ML estimates for real and hypothetical materials (not calculations):

With ML-r2SCAN+rVV10 with HSE06 band edges, we obtain for SrCN2 (01-12) (R-3m) grown on PbS (100) (Fm-3m) an E_v(SrCN2) - E_v(PbS) of -1.53 eV.

Calculations on GaO2H (100) (Pnma) grown on GaAs (110) (F-43m) with ML-r2SCAN+rVV10 with HSE06 band edges yield an E_v(GaO2H) - E_v(GaAs) of -3.90 eV.

With ML-r2SCAN+rVV10 with HSE06 band edges, we obtain for PbClF (001) (P4/nmm) grown on AlGaAs2 (112) (P-4m2) [zincblende (110)], coincidence cell 3 an E_v(PbClF) - E_v(AlGaAs2) of -3.05 eV.

Calculations on TbN (100) (Fm-3m) grown on Se (10-10) (P3_121), coincidence cell 2 with ML-r2SCAN+rVV10 with HSE06 band edges (remark: 4f levels left out) yield an E_v(TbN) - E_v(Se) of 0.08 eV.

Calculations on La3TaO7 (001) (Cmcm) grown on BiAlO3 (11-20) (R3c) with ML-r2SCAN+rVV10 with HSE06 band edges yield an E_v(La3TaO7) - E_v(BiAlO3) of 0.10 eV.

With ML-r2SCAN+rVV10 with HSE06 band edges, we obtain for LiF (100) (Fm-3m) grown on ZnTe (111)B (F-43m) an E_v(LiF) - E_v(ZnTe) of -5.25 eV.

Calculations on Ca2Ge (011) (Pnma) grown on CuGaS2 (103) (I-42d), coincidence cell 2 with ML-r2SCAN+rVV10 with HSE06 band edges yield an E_v(Ca2Ge) - E_v(CuGaS2) of 0.98 eV.

With ML-r2SCAN+rVV10 with HSE06 band edges, we obtain for AlInAs2 (001) (P-4m2) [zincblende (100)] grown on B (11-20) (R-3m) an E_v(AlInAs2) - E_v(B) of -0.86 eV.

Calculations on Fm-3m KCl(100) on Pn-3m Ag2O(100) with ML-r2SCAN+rVV10 with HSE06 band edges yield an E_v(KCl) - E_v(Ag2O) of -2.64 eV.

With ML-r2SCAN+rVV10 with HSE06 band edges, we obtain for CdS (110) (F-43m) grown on Ag3AsSe3 (11-20) (R3c) an E_v(CdS) - E_v(Ag3AsSe3) of -1.35 eV.

Calculations on F-43m CuI(100) on R-3m SrZrN2(10-14) with ML-r2SCAN+rVV10 with HSE06 band edges yield an E_v(CuI) - E_v(SrZrN2) of -0.03 eV.

Calculations on InGaSb2 (001) (P-4m2) [zincblende (100)] grown on KCl (100) (Fm-3m) with ML-r2SCAN+rVV10 with HSE06 band edges yield an E_v(InGaSb2) - E_v(KCl) of 3.96 eV.